Estimates for ideal, clean interfaces

crystal	functional	remark	work of separation [J m⁻²]
Ru (0001)/ZnSnP2 (110) junction	ML-estimated r2SCAN+rVV10	this method failed a lab check: work of separation	2.82
YbIn (100)/Cr5B3 (112) junction	ML-estimated r2SCAN+rVV10	-	2.9
Pb (100)/K2PdCl4 (201) junction	ML-estimated r2SCAN+rVV10	this method failed a lab check: work of separation	0.27
MoC (10-10)/SrAg5 (0001) junction	ML-estimated r2SCAN+rVV10	-	2.7